Surrogate-model predictions

At the ML-r2SCAN+rVV10 level, a LuIr2(111) (Fd-3m)/KNdTe2(0001) (R-3m) junction (remark: this method failed a lab check: work of separation) shows a work of separation per unit area of 0.8 J/m².
According to ML-r2SCAN+rVV10, an Au(111) (Fm-3m)/ScS(100) (Fm-3m) junction has a work of separation per unit area of 1.8 J/m².
At the ML-r2SCAN+rVV10 level, a NdHg(110) (Pm-3m)/LaCuO3(10-14) (R-3c) junction shows a work of separation per unit area of 4.6 J/m².
At the ML-r2SCAN+rVV10 level, a GaAs(100) (F-43m)/SrMoO4(001) (I41/a) junction shows a work of separation per unit area of 0.8 J/m².